{"formula": "Ba3Zn3(TeO6)(AsO4)2", "sg": "P321", "xc": "ML-DFT (r2SCAN)", "combined IR intensity of all vibrational modes [km/mol]": 11957}
{"formula": "V3GaCN", "sg": "Cmcm", "xc": "ML-DFT (r2SCAN)", "rms Fermi velocity ⟨v_F²⟩^(1/2) [×10⁵ m/s]": 2.3}